Surrogate-model predictions

1. film of SrTl(111) on BaCu$_2$O$_2$(100): surrogate r²SCAN+rVV10 (remark: this method failed a lab check: work of separation) work of separation (WoS) 1.2 J/m²
2. film of TiRu(100) on Ti$_2$GaN(10$\bar{1}$0): surrogate r²SCAN+rVV10 work of separation (WoS) 2.64 J/m²
3. film of LaLuO$_3$(001) on Ba$_2$MgWO$_6$(110): surrogate r²SCAN+rVV10 work of separation (WoS) 1.61 J/m²
4. film of AgBr(100) on SrTa$_2$O$_6$(100): surrogate r²SCAN+rVV10 work of separation (WoS) 0.53 J/m²
5. Fd-3m MgCu2(111) on C2/m Pt3Si(11-1): surrogate r²SCAN+rVV10 work of separation (WoS) 3.52 J/m²
6. film of YMg(100) on TbZn(110): surrogate r²SCAN+rVV10 work of separation (WoS) 2.18 J/m²
7. film of HfSi$_2$(010) on MoSi$_2$(001): surrogate r²SCAN+rVV10 work of separation (WoS) 3.48 J/m²
8. Ce(001) on ZrSiO$_4$(101): surrogate r²SCAN+rVV10 (remark: this method failed a lab check: a work of adhesion's change between two substrates) interfacial cleavage energy 1.88 J/m²